At the ML-r²SCAN level, Al8CuNiPt (P4/nmm) shows a predicted band gap of 0.00 eV.
According to ML-r²SCAN with HSE06's shift, amorphous (ZrO2)0.456(PbO)0.433(Ta2O5)0.111 (remark: a learned potential made the glass; this method failed a lab check) has a predicted Tauc gap of 3.70 eV.
At the ML-r²SCAN level, Mn2NiIr (I-4m2) shows a bulk modulus of 180 GPa.
According to ML-r²SCAN+rVV10, Zn (0001) on a TaN-terminated Ta2N (−12−11) substrate (remark: this method failed a lab check) has a work of separation of 2.58 J/m².
According to ML-r²SCAN+rVV10, Sr(111) on Ta3N5(011) (pseudobrookite structure) (remark: this method failed a lab check) has a work of separation of 1.64 J/m².
At the ML-r²SCAN+rVV10 with HSE06 band edges level, Ca2Si (001) covered by RuAl (100) (remark: this method failed a lab check) shows an electron barrier of 0.50 eV.
At the ML-r²SCAN level, the (103) surface plane of Ag7LiMg16Ga8Te32 (I-42m) shows a surface energy of 0.42 J/m².
According to ML-r²SCAN, amorphous SiO2/HfO2 with an oxide layer of 75% Zr and 25% Li (remark: a learned potential made the glass; this method failed a lab check; the HfO2 is largely crystalline) has a threshold shift of -0.362 V.
According to ML-r²SCAN, Y5Ag4Zn (P4/mmm) has a mean linear thermal expansion at 300 K of 13.2 ppm/K.
According to ML-r²SCAN, amorphous (SiO2)0.734(La2O3)0.13(MgO)0.136 (remark: a learned potential made the glass) has a predicted gap with tail states of 4.47 eV.
According to ML-LDA, the (104) surface plane of Y2ScCBi (P4/mmm) has a work function of 3.14 eV.
At the ML-r²SCAN level, Au2MgGa (Fm-3m) shows a phonon-limited resistivity at 300 K of 12.8 μΩ cm.
At the ML-r²SCAN+rVV10 level, Li3Be3As2P (Cmcm) (at 300 K) shows an isotopically pure lattice thermal conductivity of 4.9 W/(m K).
According to ML-r²SCAN+rVV10 with HSE06 band edges, the TiSe2/1L-MoTe2 contact (remark: this method failed a lab check) has an electron barrier of 1.38 eV.
According to ML-r²SCAN+rVV10 with HSE06 band edges, the Pd (111)/1L-MoSi2N4 contact (remark: this method failed a lab check) has an electron barrier of 0.70 eV.
At the ML-r²SCAN on a learned potential's paths level, Au vacancy diffusion in AlCoAu4 (P42/mmc) (path: the easiest) shows a migration barrier of 0.50 eV.
According to an ML model of an optimally tuned hybrid, Be6SbCl3F12 (R3m) has a predicted band gap of 7.55 eV.
According to ML-HSE06, Rb2PbCl4F2 (C2/m) has a predicted band gap of 3.07 eV.
According to ML-r²SCAN+rVV10, the tin–tellurium anti-site defect pair in ordered SnTe0.25Se0.75 (R3m) (charge: 0) has an energy to exchange two nearby atoms of 1.43 eV.
According to ML-r²SCAN, amorphous Ga82Ti14Zr4 oxynitride with 46% N (remark: a learned potential made the glass) has a static dielectric constant of 15.5.
At the ML-r²SCAN+U level, BaGaF5 (C2/c) (remark: without LO-TO splitting) shows a highest zone-center phonon of 589 cm⁻¹.
At the ML-r²SCAN+rVV10 level, Mn2HfSe4 (P2/m) shows an electron effective mass of 0.46 electron masses.
At the ML-HSE06+D3 level, ScIrSeS2 (Pnma) (remark: without LO-TO splitting) shows a highest zone-center phonon of 398 cm⁻¹.
According to ML-HSE06 with spin–orbit coupling, the GaAs0.125P0.625Sb0.25/GaAs heterojunction grown on AlAs0.9375P0.0625(001) (remark: this method failed a lab check) has an electron barrier from the first layer into the second of -0.31 eV.